# Learned estimates of DFT results for known or invented materials (not simulated directly)

ML-DFT (r2SCAN) predicts that AuCu3 on H-terminated diamond(001) has an energy per unit interface area of 1.33 J/m^2.

ML-r2SCAN+rVV10 gives CuErP2Se6 (P2/c, #13) (remark: without LO-TO splitting) a top zone-centre optical mode of 481 cm⁻¹.